Surrogate-model predictions

- PtSb(10-10)/ScPt(110) stack: surrogate r2SCAN+rVV10 work of separation per unit area 2.19 J m-2
- Cu3Al(021)/Cr(111) stack: surrogate r2SCAN+rVV10 work of separation per unit area 3.25 J m-2
- Ni3P(100)/Yb(100) stack: surrogate r2SCAN+rVV10 work of separation per unit area 2.85 J m-2
- P21/m HfTe3(001) on P63mc MoN(10-11): surrogate r2SCAN+rVV10 work of separation per unit area 1.89 J m-2
- TaB2(10-11)/Cr(110) stack: surrogate r2SCAN+rVV10 work of separation per unit area 4.65 J m-2
- Cu2ZnSnS4(100)/BiOCl(001) stack: surrogate r2SCAN+rVV10 work of separation per unit area 0.25 J m-2
- I4/mmm SrGa4(112) on Im-3m Nb(110): surrogate r2SCAN+rVV10 work of separation per unit area 2.67 J m-2
- Fm-3m BaO(100) on R-3m Bi2GeTe4(0001): surrogate r2SCAN+rVV10 work of separation per unit area 0.35 J m-2
- NaAlF4(010)/Na3As(10-10) stack: surrogate r2SCAN+rVV10 work of separation per unit area 0.3 J m-2
- Cr2AlC(0001)/FeNi3(100) stack: surrogate r2SCAN+rVV10 work of separation per unit area 6.15 J m-2
- WC(10-10)/Co2AlSi2(0001) stack: surrogate r2SCAN+rVV10 work of separation per unit area 3.35 J m-2
- Ti5Se4(110)/Sr(10-10) stack: surrogate r2SCAN+rVV10 work of separation per unit area 1.23 J m-2
- KBr(100)/cubic HfO2(110) stack: surrogate r2SCAN+rVV10 work of separation per unit area 0.47 J m-2
- NaYS2(0001)/YOF(0001) stack: surrogate r2SCAN+rVV10 work of separation per unit area 0.42 J m-2
- Pm-3n Nb3Sn(111) on P-3m1 MgCl2(0001): surrogate r2SCAN+rVV10 (remark: this method failed a lab check: work of separation) work of separation per unit area 0.35 J m-2
- Nb3B4(101)/Ir(110) stack: surrogate r2SCAN+rVV10 work of separation per unit area 5.54 J m-2